| Crystal | Space group | Theory | Maximum sphere-projected spin moment [μ_B] |
|---|---|---|---|
| monoclinic Pb1 Pu1 Rb2 Se4 | P2/m, #10 | ML-r2SCAN+rVV10 | 4.31 |